Machine-learning estimates, not calculations

Within ML-HSE06, a defect pair of manganese in an interstitial position and oxygen in an interstitial position in diamond cubic Si is found to have a binding energy (neutral pair from neutral constituents, energy released on pairing) of 0.65 eV.
Within ML-predicted HSE06, Mn on Al's site next to Sc on Al's site in wurtzite AlN in P63mc (remark: shallow levels aren't counted) is found to have an acceptor ionization energy (0/-1) of 2.34 eV.
Within estimated HSE06, a defect pair of carbon-site chlorine and silicon-site titanium in 3C-CSi in F-43m, cubic is found to have a binding energy (E$_F$ at the VBM, energy released on pairing) of 0.79 eV.
A defect pair of zirconium-site lithium and zirconium-site niobium in monoclinic O$_2$Zr in P2$_1$/c, monoclinic was studied in ML-predicted HSE06, where its binding energy ($\mathrm{Li_{Zr}}$′ + $\mathrm{Nb_{Zr}}^{•}$ → ($\mathrm{Li_{Zr}}$–$\mathrm{Nb_{Zr}}$)$^{×}$, energy released on pairing) equals 0.41 eV.
A defect pair of yttrium-site zinc and a native oxygen interstitial in cubic O$_3$Y$_2$ was studied in ML-estimated HSE06, where its binding energy (E$_F$ at midgap, energy released on pairing) equals -0.34 eV.
Within estimated HSE06, a defect pair of hafnium-site aluminum and chromium in an interstitial position in ferroelectric orthorhombic HfO$_2$ (remark: shallow levels aren't counted) is found to have a (+3/+2) charge transition level above the VBM of 1.67 eV.
N on O's site next to Re on Be's site in wurtzite BeO in P63mc was studied in ML-HSE06 (remark: shallow levels aren't counted), where its (+2/+1) charge transition level above the VBM equals 2.9 eV.
A defect pair of silicon-site germanium and silicon-site zinc in alpha-quartz O$_2$Si was studied in ML-predicted HSE06 (remark: shallow levels aren't counted), where its (+1/0) charge transition level above the VBM equals 0.51 eV.